Estimated by a model fitted to DFT

[surrogate r2SCAN+rVV10] Cu2GeS3 (010) (Cc)/Ba2ZnSb2 (010) (Ibam) interface: ideal work of separation = 0.8 J m⁻²